Estimates for ideal, clean interfaces

According to ML-predicted r2SCAN+rVV10, the RuB<sub>2</sub>(100) (Pmmn)/SiC<sub>2</sub>N<sub>4</sub>(111) (Pn-3m) interface (remark: this method failed a lab check: work of separation) has a work of interfacial separation of 1.47 J/m2.

At the ML-predicted r2SCAN+rVV10 level, Pt(001) on TiSi(001) (FeB structure) (remark: this method has passed no lab check, and failed one on pairs that react) shows a work of separation (WoS) of 4.97 J/m2.